C2H6KN4O4Sb (Fdd2) by ML-r2SCAN+rVV10 and r2SCAN → largest piezoelectric shear constant d 7.9 pC/N
Al9Ti2O16(BO3) (Cm) by ML-DFT-r2SCAN → largest piezoelectric shear constant d 7.2 pC/N
RbK2Ag3As2 (P1) by ML-r2SCAN+rVV10 and r2SCAN → largest piezoelectric shear constant d 9.6 pC/N
Ag2Al2SeS3 (C2) by ML-DFT-r2SCAN → largest piezoelectric shear constant d 14.4 pC/N
La3MnInS7 (P6_3) by ML-r2SCAN and HSE06 → largest piezoelectric shear constant d 44 pC/N
Bi2ZrO5 (Cmc2_1) by ML-DFT-r2SCAN → largest piezoelectric shear constant d 44 pC/N
BaCaMo2O8 (I-4m2) by ML-DFT-r2SCAN → largest piezoelectric shear constant d 4.4 pC/N
MgZn3O4 (P-43m) by ML-DFT-r2SCAN → largest piezoelectric shear constant d 10.7 pC/N